ML estimates for materials that may not exist (not first-principles results):

amorphous SiO2/HfO2 gate stack with 50% Tb–50% Pa oxide dipole layer by ML-DFT-r2SCAN (remark: a learned potential made the glass; this method failed a lab check; the HfO2 is largely crystalline) → V_t shift -0.197 V
Hf2CSe (P63/mmc), (11-20) surface by an ML model of the study of adsorption in HSE06 (starting from r²SCAN's structures) → E_ads(H) from HSE06 -1.16 eV
TiAu3LiSe4 (P-43m) by ML-r²SCAN+rVV10 → effective mass of a hole (m*_h) 0.58 m_0
Rh2PtBi2Sb (P63/mmc), neutral Pt vacancy, Pt-rich by ML-r²SCAN+rVV10 → defect formation energy 0.49 eV